Please note that all values here are machine-learned estimates of the indicated method's results, not actual calculations or measurements. Some random noise has been added.

The dopant segregation energy for the N_i defect at the interface between V3Sn and Si(111) (remark: an idealized interface), according to estimated r2SCAN, is about -1.0 eV.
Turning to interstitial F next to interstitial H in rhombohedral LaAlO3 (R-3c), the estimated HSE06 pairing energy for neutral defects (energy cost of separating the pair) amounts to about 4.1 eV.
Estimated HSE06 pair binding energy (neutral pair from neutral constituents, positive if bound) for the nickel-zinc pair (Ni_i–Zn_Ge) in Ge: about 1.2 eV.
Entry for the (Ta_i + Ru_i) complex in zinc-blende SiGe (ordered arrangement of the alloy atoms): estimated HSE06 pairing energy for neutral defects (positive if bound) = about 1.3 eV.
Estimated r2SCAN | Ag at an interstitial site at the Si(111) face beneath a layer of TiAl (remark: an idealized interface) | interface segregation energy | about -1.2 eV
Question: For an interstitial N atom in the interfacial region of amorphous Hf0.6Mg0.4O1.6/Si(001) (remark: an idealized interface; a learned potential made the glass), what is the segregation energy (best interface site versus semiconductor bulk, negative values favour pile-up) in estimated r2SCAN? Answer: -1.24 eV.
Going by estimated HSE06, the binding energy (positive if they attract) (between neutral defects) for a substitutional P impurity at the Ge site complexed with a substitutional C impurity at the Ge site in zinc-blende Si0.5Ge0.5 (F-43m, compositionally ordered alloy) should be 0.39 eV.
Property: cluster binding energy (isolated neutral vacancy and dopants minus the neutral cluster); system: the B2Sb2V complex in diamond cubic silicon (Fd-3m); estimated HSE06 value: 4.41 eV.
Evaluating the interstitial trapping energy (energy before capture minus energy after, neutral charge states throughout) for interstitial Zr trapped by a single Al4V defect in silicon-I with estimated HSE06 gives about 1.7 eV.
Question: For a vacancy of Si next to Sc on Si's site in α-quartz SiO2 (P3221), what is the binding energy (neutral defects, positive means attraction) in estimated HSE06? Answer: 2.65 eV.
The entry for O at an interstitial site in the interfacial region of amorphous La2O3/Ge(001) (remark: an idealized interface; a learned potential made the glass) records the estimated r2SCAN energy of segregation (dopant at the optimal interface site minus dopant in the semiconductor) as about -0.67 eV.
Estimated r2SCAN | N on a host lattice site at the interface of Si(110) with an overlayer of Cd (remark: an idealized interface) | best-site segregation energy (interface minus semiconductor interior) | about -2.16 eV
